Machine-learning estimates, not calculations

P on Si's site next to interstitial Co in 3C-SiC (F-43m) was studied in ML-estimated HSE (remark: shallow levels aren't counted), where its trap level Et − Ev (1+/2+) equals 2.09 eV.
Within ML-predicted HSE, the Hf-Y pair (Hf_{O}–Y_{Hf}) in hafnium dioxide (HfO2) (Pca2_1, No. 29) (remark: shallow levels aren't counted) is found to have a trap level Et − Ev (1+/3+) of 3.44 eV.
Within ML-estimated HSE, the Be-K pair (Be_{Si}–K_{i}) in α-quartz silicon dioxide (P3_221, No. 154) (remark: shallow levels aren't counted) is found to have a trap level Et − Ev (0/1+) of 1.33 eV.
Si on O's site next to interstitial F in rutile SnO2 (P42/mnm) was studied in surrogate HSE (remark: shallow levels aren't counted), where its trap level Et − Ev (1+/3+) equals 1.79 eV.